PbO-ZnO-HfO2 glass (molar ratio 59:24:17) was studied in ML-r2SCAN with HSE06's shift (remark: a learned potential made the glass; this method failed a lab check), where its estimated Tauc band gap equals 2.79 eV.

A Tl-on-Rb antisite in TlRbS in Pnma, #62 (growth conditions giving the lowest defect formation energy) was studied in ML-r2SCAN+rVV10 with HSE06 band edges (remark: further charges may be stable), where its formation energy for EF in the middle of the band gap equals 0.21 eV.